Machine-learning estimates, not calculations

Formula	Functional	Remark	Work of separation [J/m²]
hexagonal CuScO$_2$(11$\bar{2}$0) with a hexagonal MoN(10$\bar{1}$0) overlayer	estimated r2SCAN+rVV10	this method failed a lab check: work of separation	1.58
cubic Cu$_3$Au(100) with an orthorhombic CaAg(001) overlayer	estimated r2SCAN+rVV10	-	2.28
Au(111) on Sc-ended ScB2(11−21) (aluminium diboride structure)	estimated r2SCAN+rVV10	this method has passed no lab check, and failed one on pairs that react	2.71
Imm2 Cu2SnTe3(101) on Pm-3n Nb3Te(111)	estimated r2SCAN+rVV10	-	2.79